Approximate values: calculated results with some random noise added.

Estimated highest transition state energy for dopant hopping for vacancy-mediated F diffusion on the O sublattice in corundum Al2O3 (R-3c, #167, 3+ charge state) (remark: The guest and the vacancy have formal charges of one sign, so they may repel, and be kept together only by the definition) (approximate r²SCAN): about 1.61 eV.
Next is vacancy-mediated Ni diffusion on the Ti sublattice in rocksalt TiC (Fm-3m, #225) (remark: The search reached its limit of time before it had tried every likely hop, so a lower path is likelier than usual; The C atoms round a vacancy of Ti can bond to each other in many ways, of which a search meets only some), where approximate r²SCAN puts the highest transition state energy for dopant hopping at about 5.64 eV.
For reference, the approximate HSE06 E_bind for W_Hf^{×} + H_i^{•} ⇌ (W_Hf–H_i)^{•} (> 0 is attractive) for the H_i–W_Hf complex in m-HfO2 is about -0.31 eV.
Q: What is the approximate r²SCAN diffusional activation energy for vacancy-mediated Au diffusion on the Ni sublattice in fcc Ni (Fm-3m, #225)? A: 2.93 eV.
The 3D migration barrier obtained with approximate r²SCAN for vacancy-mediated In diffusion on the Ge sublattice in diamond-cubic Ge (Fd-3m, #227, 1- charge state) (remark: At the lowest form or the saddle a carrier is only weakly bound, and spreads over much of the supercell) is 1.71 eV.
Approximate HSE06 predicts the change in band lineup (InAs minus GaSb) for InAs on (001) GaSb with B substitution for Ga at the interface (sheet concentration of 1.33×10¹⁴ atoms/cm²) to be 0.0 eV.
